{"compound": "monoclinic Ti2Zr9SiN3(010) slab", "space_group": "Pc", "method": "ML-r²SCAN", "WF [eV]": 3.30}